Output of a DFT surrogate for materials that may not exist (not calculations).

ML-DFT-r2SCAN run on AgCa on an amorphous alumina substrate (remark: a learned potential made the glass; this method failed a lab check) finished: effective work function of the metal on the dielectric = 3.31 eV
ML-DFT-r2SCAN run on MgOs on an amorphous hafnium oxide substrate (remark: a learned potential made the glass; this method failed a lab check) finished: effective work function of the metal on the dielectric = 3.37 eV
ML-DFT-r2SCAN run on crystalline Zr3TiC4 on amorphous ZrO2 (remark: a learned potential made the glass; this method failed a lab check) finished: effective work function of the metal on the dielectric = 4.32 eV
ML-DFT-r2SCAN run on La3Ti on amorphous HfO2 with 4.5 O/nm² between them (remark: a learned potential made the glass; this method failed a lab check) finished: effective work function of the metal on the dielectric = 3.29 eV
ML-DFT-r2SCAN run on crystalline TiZrC2 on an amorphous hafnium oxide substrate, with 2 interfacial O atoms per nm² (remark: a learned potential made the glass; this method failed a lab check) finished: effective work function of the metal on the dielectric = 3.49 eV
ML-DFT-r2SCAN run on crystalline HfC on amorphous HfO2 with 4.5 O/nm² between them (remark: a learned potential made the glass; this method failed a lab check) finished: effective work function of the metal on the dielectric = 3.52 eV
ML-DFT-r2SCAN run on crystalline TcN on amorphous HfO2 with 4.5 O/nm² between them (remark: a learned potential made the glass; this method failed a lab check) finished: effective work function of the metal on the dielectric = 5.19 eV
ML-DFT-r2SCAN run on Mo3Al on an amorphous hafnium oxide substrate (remark: a learned potential made the glass; this method failed a lab check) finished: effective work function of the metal on the dielectric = 3.76 eV
ML-DFT-r2SCAN run on crystalline CuN on amorphous Al2O3 (remark: a learned potential made the glass; this method failed a lab check) finished: effective work function of the metal on the dielectric = 4.37 eV
ML-DFT-r2SCAN run on crystalline Zr3WC4 on amorphous HfO2 (remark: a learned potential made the glass; this method failed a lab check) finished: effective work function of the metal on the dielectric = 4.03 eV
ML-DFT-r2SCAN run on BeV on amorphous Al2O3 (remark: a learned potential made the glass; this method failed a lab check) finished: effective work function of the metal on the dielectric = 3.82 eV
ML-DFT-r2SCAN run on Cd3Al on an amorphous zirconia substrate (remark: a learned potential made the glass; this method failed a lab check) finished: effective work function of the metal on the dielectric = 3.74 eV
ML-DFT-r2SCAN run on crystalline V3MoN4 on an amorphous alumina substrate, with 7 interfacial O atoms per nm² (remark: a learned potential made the glass; this method failed a lab check) finished: effective work function of the metal on the dielectric = 6.10 eV
ML-DFT-r2SCAN run on HfPt on amorphous Al2O3 (remark: a learned potential made the glass; this method failed a lab check) finished: effective work function of the metal on the dielectric = 3.93 eV
ML-DFT-r2SCAN run on Be3In on an amorphous zirconia substrate (remark: a learned potential made the glass; this method failed a lab check) finished: effective work function of the metal on the dielectric = 3.65 eV
ML-DFT-r2SCAN run on crystalline NbScN2 on an amorphous silica substrate (remark: a learned potential made the glass; this method failed a lab check) finished: effective work function of the metal on the dielectric = 3.37 eV
ML-DFT-r2SCAN run on Tl3Co on an amorphous hafnium oxide substrate, with 2 interfacial O atoms per nm² (remark: a learned potential made the glass; this method failed a lab check) finished: effective work function of the metal on the dielectric = 4.40 eV
ML-DFT-r2SCAN run on Ta3Sb on an amorphous hafnium silicate substrate (remark: a learned potential made the glass; this method failed a lab check) finished: effective work function of the metal on the dielectric = 4.49 eV
ML-DFT-r2SCAN run on CrLu on an amorphous zirconia substrate (remark: a learned potential made the glass; this method failed a lab check) finished: effective work function of the metal on the dielectric = 3.58 eV
ML-DFT-r2SCAN run on Rh3Mo on an amorphous zirconia substrate (remark: a learned potential made the glass; this method failed a lab check) finished: effective work function of the metal on the dielectric = 4.53 eV
ML-DFT-r2SCAN run on WPt on an amorphous zirconia substrate (remark: a learned potential made the glass; this method failed a lab check) finished: effective work function of the metal on the dielectric = 4.43 eV
ML-DFT-r2SCAN run on Ir3Ni on an amorphous hafnium silicate substrate (remark: a learned potential made the glass; this method failed a lab check) finished: effective work function of the metal on the dielectric = 5.01 eV
ML-DFT-r2SCAN run on LuSn on an amorphous alumina substrate (remark: a learned potential made the glass; this method failed a lab check) finished: effective work function of the metal on the dielectric = 3.48 eV
ML-DFT-r2SCAN run on crystalline Ta3Zr on an amorphous hafnium oxide substrate (remark: a learned potential made the glass; this method failed a lab check) finished: effective work function of the metal on the dielectric = 3.68 eV